At the ML-r²SCAN level, NbCoRhCu (space group C2) shows a plasma energy of 2.73 eV.

According to an ML model of a dielectric-dependent hybrid + spin-orbit coupling, the β-Al0.75In0.25GaO3/β-Al1.25In0.25Ga0.5O3 interface, (010) orientation, at the in-plane lattice constant of β-Al0.75Ga1.25O3 (remark: this method failed a lab check) has a VBO (β-Al0.75In0.25GaO3 relative to β-Al1.25In0.25Ga0.5O3) of 0.18 eV.

According to ML-r2SCAN+rVV10 with HSE06 band edges, SrS2(112) (I4/mcm) on a MnF2(110) (P42/mnm) substrate has a VBO (SrS2 relative to MnF2) of 2.15 eV.

According to ML-r2SCAN+rVV10, amorphous Al65Li28Si7 oxide (remark: a learned potential made the glass) has a volumetric mass density of 2.75 g/cm3.

According to ML-r²SCAN, MnPdPt2O6 (space group P2/m) has an E_f of -0.95 eV/atom.

At the ML-r²SCAN level, AlIn2Ga9O18 (space group P21/c) shows an optical dielectric constant calculated with r2SCAN of 3.73.

According to ML-r2SCAN+U, FrTiVF6 (space group Imma) has an effective mass of a hole (m*_h) of 9.1 m0.

At the ML-r2SCAN+rVV10 level, NpCs2S2Cl2 (space group I-43m) shows an E_f of -2.02 eV/atom.

At the ML-r2SCAN, quasi-harmonic to first order level, CrTaLu2 (space group R-3m) shows a r²SCAN orientation-averaged coefficient of linear thermal expansion at 300 K of 9.3 ×10⁻⁶ K⁻¹.

According to ML-HSE06 + spin-orbit coupling, the SiGe (15.625% Ge)/SiGe (31.25% Ge) interface, (110) orientation, at the in-plane lattice constant of Si (remark: this method failed a lab check) has a CBO (Si0.6875Ge0.3125 relative to Si0.84375Ge0.15625) of 0.04 eV.

According to ML-r2SCAN+rVV10, NaYS2(0001) (R-3m) covered by BaHfN2(001) (P4/nmm) (remark: this method failed a lab check) has a separation work of 0.79 J/m^2.

At the ML-r2SCAN+U level, Ni4MnO5 (space group R-3m) shows a shear modulus G of 95 GPa.